Estimated by a model fitted to DFT

TiO2, interstitial Fe atoms [+2], rutile; surrogate r2SCAN; migration enthalpy 1.62 eV